Source of all values: a machine-learned model estimating the named method's output, not calculations or measurements. Some random noise has been added.

ML-r2SCAN | YF3(001) (β-YF3 structure) covered first with O at a dose of 6.9e14 cm^-2 and then with Os(0001) (remark: not checked against measurements) | interfacial work of separation | 0.3 J/m2
Question: For ZrSiO4 with a single Ru interstitial sitting right next to one Ti atom in an interstitial position, what is the neutral-pair binding energy in ML-HSE06? Answer: about 0.11 eV.
Method: ML-HSE06; property: complex binding energy (sum of the two neutral formation energies minus that of the neutral pair); structure: Pt at an interstitial site and a single Cl interstitial on neighbouring sites in zinc-blende ZnSe; value: about 2.55 eV.
Based on ML-r2SCAN, the interface segregation energy (lowest-energy interface site minus semiconductor bulk site) for C on a host lattice site at the interface of NiGe on Si(110) (remark: an idealized interface) is estimated at about -0.5 eV.
ML-HSE06 puts the binding energy (drop in energy from two distant neutral defects to one neutral pair) for substitutional Ta on the Ga site adjacent to interstitial Ta in In0.5Ga0.5As, with In and Ga in alternate (001) planes (the real alloy is mostly random) at 1.2 eV.
The relaxed work of separation (impurity left on the energetically preferred surface) that ML-r2SCAN assigns to the Ni(111)/polar orthorhombic hafnia-type ZrO2(100) boundary decorated with C at 6.5 atoms per nm² (remark: not checked against measurements) is 1.22 J/m2.
Density functional theory with ML-HSE06 puts the association energy (energy released on pairing, with all species neutral) for a single Be atom replacing Si and interstitial F on neighbouring sites in ZrSiO4 (I41/amd) at 1.8 eV.
Using ML-HSE06, we find that the stepwise interstitial binding energy for a single Be3V defect in silicon with an extra Ru atom between lattice sites attached (remark: all defects neutral) is 2.3 eV.
For the pair dissociation energy (energy needed to split the neutral pair into isolated neutral defects) of P on the O sublattice and an extra Na atom between lattice sites in adjacent positions in the rutile TiO2 lattice, ML-HSE06 yields 1.3 eV.
For Bi occupying one O site and the Ba-on-Y substitution on neighbouring sites in Y2O3 (Ia-3), the neutral-pair binding energy at the ML-HSE06 level of theory is 1.4 eV.
Method: ML-HSE06; property: interstitial binding energy (relative to the existing neutral cluster and a distant neutral interstitial, positive if bound); structure: a single As4V defect in Ge (Fd-3m) after capturing interstitial Na; value: about 1.9 eV.
[ML-r2SCAN+rVV10] The separation energy per unit area (after relaxation, impurity kept on the side that minimizes the energy) for Bi(0001) on tetragonal zirconia-type ZrO2(101) with B at 11.7 atoms per nm² trapped beneath the film (remark: this method failed a lab check: a work of adhesion's change between two substrates) is 0.4 J/m².
The short answer is that the ML-HSE06 interstitial trapping energy (energy before capture minus energy after, neutral charge states throughout) for the defect in Si (Fd-3m) made by adding the Pt interstitial to the vacancy-dopant cluster Sb3V is about 2.6 eV.
For the Cu(001)/TiSi-ended Ti5Si3(0001) (Mn5Si3 structure) boundary decorated with H at 6.3 atoms per nm² (remark: not checked against measurements), the work of separation (relaxed separated slabs minus the joined interface, per unit area, with the impurity on its preferred side) at the ML-r2SCAN level of theory is about 2.18 J/m2.
With ML-HSE06, the neutral-pair binding energy for a single Pt atom replacing In immediately neighbouring the Al-on-In substitution in bixbyite In2O3 is -0.1 eV.
The ML-r2SCAN data give the bulk-to-interface transfer energy (dopant energy at the best interface site minus that in the semiconductor) for interstitial Ti at an interface site in the amorphous Ti0.8B0.2O1.63N0.18/SiGe(001) stack (remark: an idealized interface; a learned potential made the glass) as about -3.2 eV.
Within ML-r2SCAN, the work of separation (relaxed, with the impurity staying on whichever surface gives the lower energy) for Cr(110)/GeO2(110) (rutile structure) with Si at 2.8 atoms per nm² between film and substrate (remark: not checked against measurements) comes to 1.1 J/m2.
